Na4Al3Ge3O12(BH4) (space group P-43n), at 300 K
functional: ML-DFT (r2SCAN)
percentage of κ<sub>lat</sub> carried by phonon coherences: 14.0

CaAl<sub>2</sub>Se<sub>2</sub>S<sub>2</sub> (space group Amm2), at 300 kelvin
functional: ML-DFT (r2SCAN)
percentage of κ<sub>lat</sub> carried by phonon coherences: 9.9

Ba2Gd2Th4O13 (space group C2/c), at 300 K
functional: ML-DFT (r2SCAN)
percentage of κ<sub>lat</sub> carried by phonon coherences: 17.8

Rb<sub>6</sub>BaAlCuSb<sub>4</sub> (space group C2/m), at 300 kelvin
functional: ML-r2SCAN+rVV10
percentage of κ<sub>lat</sub> carried by phonon coherences: 20.0

Li<sub>2</sub>CdCO<sub>4</sub> (space group Pmn2<sub>1</sub>), at 300 kelvin
functional: ML-DFT (r2SCAN)
percentage of κ<sub>lat</sub> carried by phonon coherences: 4.9

lutetium niobate (space group C2/c), at 300 kelvin
functional: ML-DFT (r2SCAN)
percentage of κ<sub>lat</sub> carried by phonon coherences: 8.7

Ba<sub>6</sub>Co<sub>4</sub>Sb<sub>2</sub>As<sub>24</sub>N<sub>6</sub>O<sub>9</sub> (space group P-3), at 300 kelvin
functional: ML-r2SCAN+U
percentage of κ<sub>lat</sub> carried by phonon coherences: 15.9

AgCd<sub>2</sub>AlSe<sub>4</sub> (space group P3m1), at 300 kelvin
functional: ML-r2SCAN+rVV10
percentage of κ<sub>lat</sub> carried by phonon coherences: 11.0

Ca<sub>2</sub>NiIrO<sub>6</sub> (space group Fm-3m), at 300 kelvin
functional: ML-DFT (r2SCAN)
percentage of κ<sub>lat</sub> carried by phonon coherences: 10.1

FeVPO6 (space group P42nm), at 300 K
functional: ML-r2SCAN+U
percentage of κ<sub>lat</sub> carried by phonon coherences: 6.6

CsCrF<sub>4</sub> (space group P2/c), at 300 kelvin
functional: ML-r2SCAN+U
percentage of κ<sub>lat</sub> carried by phonon coherences: 19.0

La<sub>3</sub>Cr<sub>2</sub>Ga<sub>7</sub>O<sub>18</sub> (space group Ia-3d), at 300 kelvin
functional: ML-r2SCAN+U
percentage of κ<sub>lat</sub> carried by phonon coherences: 12.6

Ca3Ta2GeO9 (space group P-3m1), at 300 K
functional: ML-r2SCAN+U
percentage of κ<sub>lat</sub> carried by phonon coherences: 40.1

RbTiF6 (space group P-1, triclinic), at 300 K
functional: ML-DFT (r2SCAN)
percentage of κ<sub>lat</sub> carried by phonon coherences: 28.8

Cs<sub>4</sub>CuAuAs<sub>2</sub> (space group C2/m), at 300 kelvin
functional: ML-DFT (r2SCAN)
percentage of κ<sub>lat</sub> carried by phonon coherences: 17.8

calcium antimonide (space group P-3m1), at 300 kelvin
functional: ML-r2SCAN+rVV10
percentage of κ<sub>lat</sub> carried by phonon coherences: 6.3

BaCaCuO<sub>3</sub> (space group C2/m), at 300 kelvin
functional: ML-DFT (r2SCAN)
percentage of κ<sub>lat</sub> carried by phonon coherences: 7.3

GaSiMoO6 (space group P42nm), at 300 K
functional: ML-r2SCAN+U
percentage of κ<sub>lat</sub> carried by phonon coherences: 3.8

AgCoIr<sub>4</sub>Se<sub>8</sub> (space group F-43m), at 300 kelvin
functional: ML-DFT (r2SCAN)
percentage of κ<sub>lat</sub> carried by phonon coherences: 2.2

Li<sub>2</sub>Mg<sub>2</sub>Ti<sub>4</sub>O<sub>11</sub> (space group P-1), at 300 kelvin
functional: ML-DFT (r2SCAN)
percentage of κ<sub>lat</sub> carried by phonon coherences: 19.7

Mg<sub>2</sub>HgCdS<sub>4</sub> (space group Pc), at 300 kelvin
functional: ML-r2SCAN+rVV10
percentage of κ<sub>lat</sub> carried by phonon coherences: 6.3

LiAl<sub>2</sub>AgTe<sub>4</sub> (space group P-1), at 300 kelvin
functional: ML-r2SCAN+rVV10
percentage of κ<sub>lat</sub> carried by phonon coherences: 4.2

Li<sub>2</sub>VP<sub>3</sub>O<sub>11</sub> (space group Pm), at 300 kelvin
functional: ML-DFT (r2SCAN)
percentage of κ<sub>lat</sub> carried by phonon coherences: 20.6

HfV7Zn2O14 (space group P212121), at 300 K
functional: ML-r2SCAN+U
percentage of κ<sub>lat</sub> carried by phonon coherences: 6.6